{"formula": "Rb2CdNp3O12", "sg": "C2/c", "xc": "ML-r²SCAN", "estimated band gap [eV]": 0.84}
{"formula": "MgScZn2", "sg": "Cmcm", "xc": "ML-r²SCAN", "estimated band gap [eV]": 0.00}
{"formula": "Ba2PbB6O12", "sg": "Pnma", "xc": "ML-r²SCAN", "estimated band gap [eV]": 4.79}
{"formula": "NaHo3Mo3S7", "sg": "R3m", "xc": "ML-r2SCAN+rVV10", "remark": "4f levels left out", "estimated band gap [eV]": 0.72}